Source of all values: a machine-learned model estimating the named method's output, not calculations or measurements. Some random noise has been added.

For In_Ge-Li_i in diamond-cubic Ge, the ML-predicted HSE binding energy (positive if bound) for neutral defects is 1.49 eV.
The ML-predicted HSE number for the interstitial trapping energy of diamond-cubic Ge (Fd-3m, no. 227) containing one oxygen atom in an interstitial position attached to a monovacancy with four Sn substituted in its first shell (remark: all defects neutral) is about 1.74 eV.
For Vac_Ge-Sr_Ge in zinc blende Si0.5Ge0.5 (an ordered alloy), the ML-predicted HSE association energy for neutral defects (isolated defects minus complex) is 3.46 eV.
Entry for Li at a substitutional site complexed with an interstitial Cu atom in Si-I: ML-predicted HSE binding energy of the complex for neutral defects (> 0 is attractive) = 3.1 eV.
Estimated association energy (neutral pair from neutral constituents, positive if bound) for S_{Ge}-Hf_{Si} in zinc-blende Si₀.₅Ge₀.₅ (#216, an ordered alloy) (ML-predicted HSE): about 1.7 eV.
If you need the binding energy Eb for neutral pair from neutral constituents (positive = bound) for bromine replacing silicon adjacent to sodium replacing germanium (Br_Si–Na_Ge) in zinc-blende SiGe (ordered alloy), ML-predicted HSE gives about 3.4 eV.
